A fitted model's guesses for real and hypothetical materials (not simulated directly).

* amorphous La17.1Si15.7Ta2.9O64.3: ML-HSE (remark: a learned potential made the glass) estimated bandgap energy with band tails included 5.58 eV
* amorphous gallium-arsenic-selenium-sulfur (13 at.% Ga, 14 at.% As, 39 at.% Se and 34 at.% S): ML-HSE (remark: a learned potential made the glass) estimated electronic gap not counting tail states 2.05 eV
* amorphous Al18.6Si8.8Ta7.7O64.9: ML-HSE (remark: a learned potential made the glass) estimated bandgap energy with band tails included 5.04 eV
* amorphous Si29.9Ti7O41.6N21.5: ML-HSE (remark: a learned potential made the glass) estimated bandgap energy with band tails included 3.04 eV